Machine-learning estimates, not calculations

Calculations on N on the As site neighboring In on the B site in cubic BAs (F-43m) with ML-HSE06 hybrid DFT (remark: shallow levels aren't counted) yield a (0/-) level relative to the valence band maximum of 1.61 eV.